# Estimates from a network trained on simulations for real and hypothetical materials (not first-principles results)

Calculations on a neutral B vacancy in Si2BGe in I-42d (B-rich) with ML-r²SCAN yield a ΔE$_f$ of 1.69 eV. Calculations on a neutral vanadium-site vacancy in orthorhombic Co1 Fe1 V3 in Cmcm, No. 63 (vanadium chemical potential at its upper limit) with ML-r²SCAN yield a ΔE$_f$ of 2.43 eV. Calculations on a neutral O-site vacancy in tetragonal Co1 Cu3 O6 in I4$_1$/amd, No. 141 (oxygen chemical potential at its upper limit) with ML-r²SCAN yield a ΔE$_f$ of 0.90 eV. Calculations on a neutral O-site vacancy in monoclinic Bi3 In1 O14 Tm4 in C2, No. 5 (oxygen chemical potential at its upper limit) with ML-r²SCAN yield a ΔE$_f$ of 1.02 eV.